formula  space group  system  method  remark  result
solid solution of hydrogen in iridium at a temperature of 450 K  -  -  ML-r²SCAN  -  free energy of segregation to grain boundaries -0.60 eV
GaP0.0625As0.9375/Al0.4375Ga0.5625As0.5Sb0.5 heterojunction on InAs(001)  -  -  ML-HSE06 with spin–orbit coupling  this method failed a lab check  hole barrier from the first layer into the second 0.08 eV
La(001) bonded to ZnO(11−20)  -  -  ML-r2SCAN+rVV10  this method failed a lab check  work of separation 2.48 J/m²
Na3DyBi2S6  C2/m, No. 12  -  ML-r²SCAN  4f levels left out  predicted band gap 2.50 eV
ZrZnInCu4Au6  P63/mmc, No. 194  -  ML-r²SCAN  -  phonon-limited resistivity at 300 K 24.3 μΩ cm
Re(0001) on Si3N4(0001) (α-silicon nitride structure)  -  -  ML-r2SCAN+rVV10  this method failed a lab check  work of separation 2.66 J/m²
(01-12)-oriented Cs4Sc3InO8 surface  R3m, No. 160  -  ML-r²SCAN  -  surface energy 0.47 J/m2
BeAu on ZnS(001)  -  -  ML-r²SCAN  -  interface energy 0.43 J/m²
amorphous As24Sb17S51Te8  -  -  ML-r2SCAN+D3  a learned potential made the glass  formation energy -0.09 eV/atom
KSnS3  P-1  -  ML-r2SCAN+rVV10  -  mean electron effective mass 0.69 m_e
Ir(001) bonded to S-terminated Ti2SC(0001)  -  -  ML-r2SCAN+rVV10  this method failed a lab check  work of separation 2.76 J/m²
amorphous Sc43Ti21S36  -  -  ML-r2SCAN+rVV10  a learned potential made the glass  formation energy -1.25 eV/atom
a-Zn0.6Ti0.4O1.4 on a 4H-SiC substrate  -  -  ML-r2SCAN with hybrid band edges  a learned potential made the glass; this method failed a lab check  electron barrier -0.21 eV
KLaO2  R-3m  -  ML-r²SCAN  -  mean electron effective mass 0.87 m_e
CsRb2AlS3  C2/m  Sr on Rb's site  ML-DD-RSH-CAM  further charges may be stable  transition level above valence band (+1/0) 4.96 eV
Sr2(BO3)Br  P-3m1, No. 164  -  ML-r²SCAN  without LO-TO splitting  highest zone-center phonon frequency 1300 cm-1
CrSi2-type TaGe2(0001) covered by tetragonal PbTiO3(100)  -  -  ML-r2SCAN+rVV10  this method failed a lab check  work of separation 1.71 J/m²
(103)-oriented Sc3Al3N5 surface  Pmmm, No. 47  -  ML-r²SCAN  -  work function 2.83 eV
MgPdCuIn  F-43m  (111) surface  ML-r²SCAN  -  surface energy 1.19 J/m2
Sr2IrTaO6  C2, No. 5  -  ML-r2SCAN+rVV10  -  mean linear thermal expansion at 300 K 6.3 ppm/K
amorphous Co–P (92 at.% Co and 8 at.% P)  -  -  ML-r²SCAN  a learned potential made the glass  density 8.60 g/cm³
YInHgTe2Se  P1  interstitial Te, in the growth that favours it most  ML-r2SCAN+rVV10 with HSE06 band edges  further charges may be stable  formation energy with Fermi level in mid gap 1.26 eV
Na2Co2MgO6  C2/m  -  ML-r2SCAN+U  -  hole mass 3.4 m_e
orthorhombic Ag3Sn(021) deposited on orthorhombic Al2TiO5(011)  -  -  ML-r2SCAN+rVV10 with HSE06 band edges  this method failed a lab check  electron barrier 0.83 eV
Nb3InC2  P63/mmc, No. 194  -  ML-r²SCAN  -  predicted band gap 0.00 eV
amorphous SiBiBOx (Si:Bi:B = 63:26:11)  -  -  ML-r2SCAN with HSE06's shift  a learned potential made the glass; this method failed a lab check  predicted Tauc gap 4.65 eV
amorphous Al-Hf-O-N (cation ratio Al:Hf = 83:17, N/(N+O) = 0.12)  -  -  ML-r²SCAN  a learned potential made the glass  static dielectric constant 10.7
Hf2Sn4Ta2O13  P1  -  ML-HSE06  -  predicted band gap 2.36 eV
(3-1-21)-oriented CdNiPuO6 surface  R3, No. 146  -  ML-r²SCAN  -  surface energy 0.81 J/m2
RbHfClF8  P2/c, No. 13  -  ML-r²SCAN  -  mean electron effective mass 11.3 m_e
Fr2B12H12  Fm-3, No. 202  -  ML-r²SCAN  -  formation energy -0.42 eV/atom
ordered Sr0.8Ca1.2CrFeO5  Pnma, No. 62  -  ML-r2SCAN+U  -  hole mass 4.0 m_e